Machine-learning estimates (not simulated directly)

Crystal	Functional	Remark	n-type Schottky barrier [eV]
P6/mmm ScB₂ (101̄1)/P3̄m1 Hf₂N₂S (0001) contact	ML-r2SCAN+rVV10 with HSE06 band edges	this method failed a lab check	-0.1
P2₁/m ZrTe₃ (001)/Fm3̄m CaS (100) contact	ML-r2SCAN+rVV10 with HSE06 band edges	this method failed a lab check	2.8
Fd3̄m YRh₂ (100)/P2₁/c As₂Se₃ (010) contact	ML-r2SCAN+rVV10 with HSE06 band edges	this method failed a lab check	1.2
P6₃/m Ti₃Se₄ (101̄0)/I4̄2d ZnSnSb₂ (110) contact	ML-r2SCAN+rVV10 with HSE06 band edges	this method failed a lab check	0.3
P6₃/mmc CuS (0001)/P2₁2₁2₁ BaSiO₃ (001) contact	ML-r2SCAN+rVV10 with HSE06 band edges	this method failed a lab check	2.5
Fm-3m La(100) on R-3m RbTbSe2(10-14), fit 2	ML-r2SCAN+rVV10 with HSE06 band edges	this method failed a lab check; 4f levels left out	0.2
Fm-3m ThSe(100) on P42/nmc HfO2(100)	ML-r2SCAN+rVV10 with HSE06 band edges	this method failed a lab check	1.2
Pnma Co₂Si (001)/Fm3̄m CaSe (100) contact	ML-r2SCAN+rVV10 with HSE06 band edges	this method failed a lab check	1.0
Fm3̄m Ag (111)/P2/c Lu₂WO₆ (001) contact	ML-r2SCAN+rVV10 with HSE06 band edges	this method failed a lab check	0.9
P4₂/mnm IrO₂ (100)/P6₃mc AlN (112̄0) contact	ML-r2SCAN+rVV10 with HSE06 band edges	this method failed a lab check	3.6
Immm Ti₃B₄ (001)/P4₂/nmc ZrO₂ (001) contact, lattice match 2	ML-r2SCAN+rVV10 with HSE06 band edges	this method failed a lab check	1.0
Fm-3m Ir(111) on F-43m InSb(111)A	ML-r2SCAN+rVV10 with HSE06 band edges	this method failed a lab check	0.0